Machine-learning estimates, not calculations

formula & space group & system & theory & result \\
\hline
hafnium dioxide (HfO₂) & No. 29 & La on the Hf site adjacent to a vanadium interstitial & estimated HSE06 & association energy (isolated defects minus complex) for La_Hf⁻ + vanadiumᵢ³⁺ → (La_Hf–vanadiumᵢ)²⁺ 0.79 eV \\
3C-SiC & - & first-neighbour pair formed by one Co atom in an interstitial position and a single B atom replacing C & estimated HSE06 & binding energy (attraction positive) for B_C(-1) + Co_i(+2) → B_C–Co_i(+1) 1.81 eV \\